Learned estimates of DFT results (not simulated directly)

At the ML-r²SCAN+rVV10 with HSE06 band edges level, W(110) on K-ended KMgF3(001) (cubic perovskite structure) shows an electron barrier of 5.56 eV.
At the ML-r²SCAN+rVV10 with HSE06 band edges level, Sr-terminated orthorhombic perovskite-type SrSnO₃ (010) with a K (110) overlayer shows an electron barrier of 0.01 eV.
At the ML-r²SCAN+rVV10 with HSE06 band edges level, antifluorite-type Li₂O (111) with a Ru (0001) overlayer shows an electron barrier of 5.19 eV.
At the ML-r²SCAN+rVV10 with HSE06 band edges level, B-type pentoxide-type Ta₂O₅ (111) with a W (110) overlayer shows an electron barrier of 0.89 eV.
According to ML-r²SCAN+rVV10 with HSE06 band edges, GeO₂ (100) (rutile type) with a Sn (100) overlayer has an electron barrier of -0.30 eV.
According to ML-r²SCAN+rVV10 with HSE06 band edges, Ag(001) on CaMoO4(112) (scheelite structure) has an electron barrier of 0.63 eV.
According to ML-r²SCAN+rVV10 with HSE06 band edges, rock salt-type BaO (110) with a NiAl (110) overlayer has an electron barrier of 0.31 eV.
According to ML-r²SCAN+rVV10 with HSE06 band edges, rutile-type SnO₂ (101) with a Ti (0001) overlayer has an electron barrier of -0.16 eV.
According to ML-r²SCAN+rVV10 with HSE06 band edges, ZrO₂ (111) (baddeleyite type) with a Sb (0001) overlayer has an electron barrier of 1.63 eV.
At the ML-r²SCAN+rVV10 with HSE06 band edges level, SiC (101̄0) (4H type) with a Ga (010) overlayer shows an electron barrier of 1.64 eV.
At the ML-r²SCAN+rVV10 with HSE06 band edges level, baryte-type BaSO₄ (100) with a Ru (0001) overlayer shows an electron barrier of 3.30 eV.
According to ML-r²SCAN+rVV10 with HSE06 band edges, fluorite-type CeO₂ (111) with a Cu₃Au (111) overlayer has an electron barrier of 0.82 eV.
At the ML-r²SCAN+rVV10 with HSE06 band edges level, Pd(001) on BN(0001) (layered boron nitride structure) shows an electron barrier of 3.24 eV.
At the ML-r²SCAN+rVV10 with HSE06 band edges level, orthorhombic perovskite-type YAlO₃ (100) with a CuAu (101) overlayer shows an electron barrier of 3.61 eV.
At the ML-r²SCAN+rVV10 with HSE06 band edges level, β-YF3-type YF₃ (111) with a Zn (0001) overlayer shows an electron barrier of 4.01 eV.
According to ML-r²SCAN+rVV10 with HSE06 band edges, orthorhombic perovskite-type LaGaO₃ (010) with a Co (0001) overlayer has an electron barrier of 2.69 eV.
According to ML-r²SCAN+rVV10 with HSE06 band edges, scheelite-type PbWO₄ (101) with a Pt (111) overlayer has an electron barrier of 2.75 eV.
According to ML-r²SCAN+rVV10 with HSE06 band edges, spinel-type ZnAl₂O₄ (001) with a Sb (0001) overlayer has an electron barrier of 2.97 eV.
According to ML-r²SCAN+rVV10 with HSE06 band edges, Ga₂O₃ (010) (β-gallia type) with a V (110) overlayer has an electron barrier of 0.40 eV.
According to ML-r²SCAN+rVV10 with HSE06 band edges, Al(001) on La2SiO5(−101) (X1 oxyorthosilicate structure) has an electron barrier of 2.15 eV.
At the ML-r²SCAN+rVV10 with HSE06 band edges level, Ag(111) on ZnAl2O4(001) (spinel structure) shows an electron barrier of 2.54 eV.
At the ML-r²SCAN+rVV10 with HSE06 band edges level, Pt(111) on WO3(010) (monoclinic tungsten trioxide structure) shows an electron barrier of 0.17 eV.
At the ML-r²SCAN+rVV10 with HSE06 band edges level, fluorite-type ThO₂ (111) with an Al₃Sc (111) overlayer shows an electron barrier of 1.91 eV.
According to ML-r²SCAN+rVV10 with HSE06 band edges, monoclinic tungsten trioxide-type WO₃ (1̄01) with a Mo (110) overlayer has an electron barrier of -0.07 eV.